# Neural-network predictions for known or invented materials (not simulated directly)

Ti14H19NO5 [P1]
functional: ML-r2SCAN+rVV10
mean sound velocity vm: 4.3 km s⁻¹

Mo-Ni-Pd compound MoNi3Pd3 [P6_3/m]
functional: ML-DFT-r2SCAN
ε2^inter(1.5 eV): 50

scandium telluride ScTe2 [Immm]
functional: ML-r2SCAN+rVV10
total magnetic moment per atom: 0.00 Bohr magnetons per atom

P4/mcc NbTe4(100) on Pmmn Ag3Sn(100)
functional: ML-r2SCAN+rVV10
ΔΦ (NbTe4 relative to Ag3Sn): 0.3 eV

LiAs2O5 [Cmc2_1]
functional: ML-r2SCAN+U
predicted dE_g^dir/d ln V: -1.4 eV

Mg-Cu-Ni-Sn compound Mg3CuNi12Sn2 [I4mm]
functional: ML-DFT-r2SCAN
ε2^inter(0.75 eV): 68

copper indium zirconium telluride CuInZrTe3 [P2_1/m]
functional: ML-r2SCAN+rVV10
predicted fundamental gap including spin–orbit effects: 0.0 eV

bismuth aluminum selenide Bi4AlSe7 [Pmna]
functional: ML-r2SCAN+rVV10
Poisson's ratio: 0.32

Mg (0001) [P6_3/mmc]/Sr (10-11) [P6_3/mmc] stack
functional: ML-r2SCAN+rVV10
ΔΦ (Mg relative to Sr): 1.2 eV

La8Si5Bi [I-4]
functional: ML-DFT-r2SCAN
reflection dip wavelength λ_dip: 542 nm

Rh6PtCrAlSc5 [P4/mmm]
functional: ML-DFT-r2SCAN
−ε′/ε″ (633 nm): 0.3

NiCu2Al2 [C2/m]
functional: ML-DFT-r2SCAN
ε2^inter(0.5 eV): 39

SiAlOxNy glass (Si:Al = 73:27, O:N = 50:50)
functional: ML-r2SCAN with HSE06's shift
remark: a learned potential made the glass; this method failed a lab check
RI at 633 nm: 1.81

K6CoSi4AuS4 [P1]
functional: ML-r2SCAN+SOC
coefficient α of the linear-in-k spin splitting in the conduction band: 0.094 eV Å

rubidium sodium neptunium oxide Rb2NaNpO4 [P2/m]
functional: ML-r2SCAN shifted to the HSE06 gap
ideal solar cell efficiency for a 0.5 μm thick absorber with direct absorption only: 1 %

Zn7Ge4Al [P-3m1]
functional: ML-DFT-r2SCAN
elastic constant C33: 109 GPa